# Surrogate-model predictions for known or invented materials (not first-principles results)

ML-DFT-r2SCAN predicts that the (10-10) surface of Li6CoSe4 (P63mc) (from the bulk band edges) has a VBM depth below vacuum of 4.42 eV.
ML-DFT-r2SCAN gives Bi<sub>3</sub>TiY<sub>2</sub>La<sub>3</sub>Te<sub>3</sub>O<sub>25</sub> (10-12) (P-31c) (from the bulk band edges) a VBM depth below vacuum of 6.36 eV.
ML-DFT-r2SCAN predicts that AlNaSi<sub>2</sub>O<sub>6</sub> (110) (C2/c) (from the bulk band edges) has a VBM depth below vacuum of 8.09 eV.
ML-DFT-r2SCAN gives Zn<sub>3</sub>LiKO<sub>4</sub> (13-4) (Cm) (from the bulk band edges) a VBM depth below vacuum of 4.83 eV.
ML-DFT-HSE06 gives CdI2-type cobaltous bromide (0001) (from the bulk band edges) a VBM depth below vacuum of 7.51 eV.
ML-DFT-HSE06 predicts that Pb<sub>2</sub>LiB<sub>5</sub>O<sub>10</sub> (100) (Amm2) (from the bulk band edges) has a VBM depth below vacuum of 6.66 eV.
ML-DFT-HSE06 gives strontium metaantimonate (0001) (P-31m) (from the bulk band edges) a VBM depth below vacuum of 6.02 eV.
ML-DFT-r2SCAN gives Y<sub>7</sub>BAs<sub>12</sub>SeO<sub>29</sub> (111) (P-1) (from the bulk band edges) a VBM depth below vacuum of 5.58 eV.
ML-DFT-r2SCAN predicts that the (10-11) surface of RaBPO5 (P3221) (from the bulk band edges) has a VBM depth below vacuum of 6.87 eV.
ML-DFT-r2SCAN gives Al<sub>2</sub>Be<sub>3</sub>C<sub>3</sub> (0001) (P3m1) (from the bulk band edges) a VBM depth below vacuum of 3.61 eV.
ML-r²SCAN+U gives Li<sub>4</sub>O<sub>3</sub> (21-30) (P6<sub>3</sub>mc) (from the bulk band edges) a VBM depth below vacuum of 4.16 eV.
ML-DFT-r2SCAN gives the (001) surface of NdLuSc2O6 (Pmn21) (from the bulk band edges) (remark: 4f levels left out) a VBM depth below vacuum of 5.75 eV.
ML-r²SCAN+U gives rubidium nickel trifluoride (110) (Pm-3m) (from the bulk band edges) a VBM depth below vacuum of 8.19 eV.
ML-DFT-r2SCAN predicts that ZnCa<sub>2</sub>BaO<sub>4</sub> (100) (Cmcm) (from the bulk band edges) has a VBM depth below vacuum of 4.29 eV.
ML-DFT-HSE06 gives Sn<sub>4</sub>ScMg<sub>4</sub>As<sub>2</sub>P<sub>7</sub> (010) (P-1) (from the bulk band edges) a VBM depth below vacuum of 5.52 eV.
ML-r²SCAN+rVV10 predicts that the (043) surface of BaSrMgSbAs (Cmc21) (from the bulk band edges) has a VBM depth below vacuum of 3.34 eV.
ML-DFT-r2SCAN predicts that TaGa<sub>2</sub>O<sub>5</sub> (010) (Pca2<sub>1</sub>) (from the bulk band edges) has a VBM depth below vacuum of 6.74 eV.
ML-DFT-r2SCAN predicts that aminosuccinic acid (001) (P2<sub>1</sub>) (from the bulk band edges) has a VBM depth below vacuum of 6.53 eV.
ML-DFT-r2SCAN predicts that Au<sub>2</sub>Nb<sub>3</sub>O<sub>8</sub>F<sub>6</sub> (001) (P-1) (from the bulk band edges) has a VBM depth below vacuum of 8.14 eV.
ML-DFT-HSE06 gives silicon(IV) oxide (001) (P2<sub>1</sub>/c) (from the bulk band edges) a VBM depth below vacuum of 10.44 eV.
ML-DFT-HSE06 predicts that MgCdFe<sub>2</sub>Ti<sub>2</sub>P<sub>6</sub>O<sub>24</sub> (01-12) (R3) (from the bulk band edges) has a VBM depth below vacuum of 9.75 eV.
ML-r²SCAN+rVV10 gives the (111) surface of Zr7TiCl4F28 (Pmma) (from the bulk band edges) a VBM depth below vacuum of 8.57 eV.
ML-DFT-r2SCAN gives GaKH<sub>3</sub>BP<sub>2</sub>O<sub>10</sub> (110) (C2/c) (from the bulk band edges) a VBM depth below vacuum of 7.44 eV.
ML-DFT-HSE06 gives scandium(III) fluoride (10-10) (P-3c1) (from the bulk band edges) a VBM depth below vacuum of 11.96 eV.
ML-DFT-r2SCAN predicts that Gd<sub>2</sub>GeO<sub>5</sub> (131) (Cmcm) (from the bulk band edges) has a VBM depth below vacuum of 6.07 eV.
ML-DFT-HSE06 gives GaBr<sub>3</sub>O<sub>9</sub> (11-20) (P6<sub>3</sub>) (from the bulk band edges) a VBM depth below vacuum of 9.61 eV.
ML-DFT-HSE06 gives Cd<sub>2</sub>SSe (11-21) (P3m1) (from the bulk band edges) a VBM depth below vacuum of 6.39 eV.
ML-DFT-r2SCAN gives iron orthovanadate (101) (I4<sub>1</sub>/a) (from the bulk band edges) a VBM depth below vacuum of 7.68 eV.
ML-DFT-r2SCAN gives CuSrO<sub>2</sub> (012) (Pnma) (from the bulk band edges) a VBM depth below vacuum of 4.19 eV.
ML-DFT-HSE06 gives HgMgSe<sub>2</sub> (110) (I-42d) (from the bulk band edges) a VBM depth below vacuum of 6.37 eV.
ML-r²SCAN+U gives Te<sub>2</sub>CoLa<sub>2</sub>O<sub>6</sub> (10-2) (P2<sub>1</sub>/c) (from the bulk band edges) a VBM depth below vacuum of 4.61 eV.
ML-DFT-HSE06 gives La<sub>3</sub>WO<sub>9</sub>Al (10-10) (P6<sub>3</sub>) (from the bulk band edges) a VBM depth below vacuum of 7.32 eV.